None of the values below was calculated or measured; each is a machine-learned estimate of what the named method would yield. Some random noise has been added.

At the surrogate HSE06 level, the neutral binding energy (referenced to the two isolated neutral defects, positive if pairing is favoured) for a complex of Mo at an interstitial site and Li on the Ge sublattice at nearest-neighbour separation in Ge is 2.5 eV.
Estimated binding energy (cost of moving the two defects far apart, all species neutral) for a defect pair in germanium with Bi on a host lattice site next to the Al-on-Ge substitution (surrogate HSE06): 1.3 eV.
For the vacancy-dopant cluster In3GaV in Ge, the total neutral-cluster binding energy at the surrogate HSE06 level of theory is 3.9 eV.
Applied to interstitial Ti added to a single S2V defect in germanium, surrogate HSE06 gives the interstitial trapping energy (energy before capture minus energy after, neutral charge states throughout) as about 2.8 eV.
